Estimates for ideal, clean interfaces

When Im-3m Na(110) on R3m BaTiO3(11-20) is calculated with estimated r2SCAN+rVV10 (remark: this method failed a lab check: work of separation), the work of separation is 1 J/m². We ran estimated r2SCAN+rVV10 on the rhombohedral CdCl$_{2}$(0001)/rhombohedral RbDyS$_{2}$(10$\bar{1}$4) interface and found that its work of separation is 0.3 J/m².